ML estimates for possibly hypothetical materials

We ran ML-r2SCAN+rVV10 on a bilayer of TiVS4 (remark: this method failed a lab check) and found that its work of separation is 0.34 J/m². When the (101) surface of Th4AlN2 [Cmcm] is calculated with ML-r2SCAN, the work function is 3.0 eV. We ran ML-r2SCAN+U+rVV10 on the CuGeO3 (100) surface [P4/m, No. 83] and found that its surface energy is 0.3 J/m2. We ran ML-r2SCAN on a dilute solid solution of tantalum in fcc Cu and found that its heat of solution from its element is 1.4 eV. We ran ML-r2SCAN+rVV10 on Tl2NiTe3O11 [P21, No. 4] and found that its predicted band gap is 1.3 eV. When the GaPSb (Sb content 62.5%)–InGaP (In content 12.5%) heterointerface on a (001) GaP substrate is calculated with ML-HSE06+SOC (remark: this method failed a lab check), the hole barrier from the first layer into the second is 1.3 eV. We ran ML-r2SCAN with HSE06's shift on melt-quenched amorphous As57Te34Fe9 (remark: a learned potential made the glass; this method failed a lab check) and found that its predicted Tauc gap is 0.8 eV. When the lithium silver telluride Li2Ag4Te3 [P-3m1, No. 164] is calculated with ML-r2SCAN and r2SCAN+rVV10, the static dielectric constant is 21.